Machine-learning estimates, not calculations

formula & system & method & diffusion barrier [eV] \\
\hline
diamond & Sb_C-V_C pair carrying total charge -2 & ML-estimated r2SCAN & 9.08 \\